Surrogate-model predictions:

We ran ML-DFT (r2SCAN) on tetragonal In2ZrNi in No. 123 and found that its imaginary dielectric function ε2 (interband only) at 5 eV is 11.
We ran ML-DFT (r2SCAN) on Ca2BNbO6 in P21/c and found that its average phonon frequency is 423 1/cm.
When Cs2LaInS4 in P-3m1 is calculated with ML-r2SCAN shifted to the HSE06 gap, the direct absorption edge (α = 10 μm⁻¹) is 3.7 eV.
When monoclinic SrCa15Bi32O64 in No. 12 is calculated with ML-r2SCAN + spin-orbit coupling, the r2SCAN band gap with spin-orbit coupling is 2.0 eV.
We ran ML-DFT (r2SCAN) on orthorhombic SbNb2S4 in No. 44 and found that its elastic modulus c12 is 30 GPa.
We ran ML-DFT (r2SCAN) on La5MgGa5Re in Cmmm and found that its color coordinate L* is 80.
We ran ML-r2SCAN+rVV10 on triclinic Ra2SrCaCdHgSe6 in No. 2 and found that its predicted ∂Eg/∂(ln V) is -0.7 eV.
When YAl4Sn in I4/mmm is calculated with ML-DFT (r2SCAN), the ρλ along the worst axis is 16 ×10⁻¹⁶ Ω m².
We ran ML-DFT (r2SCAN) on triclinic SmMoO4Cl in No. 2 and found that its average sound velocity is 2.5 km/s.
We ran ML-r2SCAN+rVV10 on tetragonal Sr4Ir3Bi8 in No. 115 and found that its color coordinate L* is 78.
When monoclinic BaZrS3 in No. 9 is calculated with ML-r2SCAN+rVV10 shifted to the HSE06 gap, the index of refraction n for 589 nm light is 3.3.
We ran ML-hybrid DFT (HSE06) on triclinic Ga8As7P in No. 2 and found that its predicted band gap in the presence of spin-orbit coupling is 1.5 eV.
We ran ML-r2SCAN+U and HSE06 on AcGaF6 in R-3m and found that its index of refraction (n) is 1.53.
When triclinic AgMo3O2N4H3 in No. 2 is calculated with ML-r2SCAN and r2SCAN+rVV10, the ωLO,max is 2945 1/cm.
When hexagonal CsHf6O2(CN2)3F15 in No. 187 is calculated with ML-r2SCANh, the volume is 15 A^3/atom.
When tetragonal Mg3Sc2CuSi9W6 in No. 139 is calculated with ML-DFT (r2SCAN), the elastic modulus c11 is 326 GPa.
We ran ML-r2SCAN+rVV10 on PdGe2Se4 in P-3m1 and found that its minimum plasma frequency is 1.2 eV.
When orthorhombic Ru3TeSe8 in No. 47 is calculated with ML-hybrid DFT (HSE06), the net spin moment is 0.00 μ_B/atom.
We ran ML-DFT (r2SCAN) on HfAl3Pd4Rh2Au9 in P3m1 and found that its imaginary dielectric function ε2 (interband only) at 1 eV is 37.
We ran ML-DFT (r2SCAN) on cubic HfPd3O in No. 221 and found that its reflectance at 550 nm is 47 %.
When tetragonal Mg2HgBeS4 in No. 121 is calculated with ML-DD-r2SCANH with spin-orbit coupling, the offset of the lowest direct gap above the band gap computed with DD-r²SCANH is 0.00 eV.
When tetragonal Hf2Pd9Zn in No. 123 is calculated with ML-DFT (r2SCAN), the N(EF) with SOC is 0.44 per eV per atom.
We ran ML-r2SCAN+rVV10 on monoclinic In3Ag3Sn3Te6S4 in No. 6 (at 300 K) and found that its median heat-carrier MFP is 17 nm.
We ran ML-r2SCAN+rVV10 on amorphous Al62Co38 oxide (remark: a learned potential made the glass) and found that its cation coordination number (mean) is 4.7.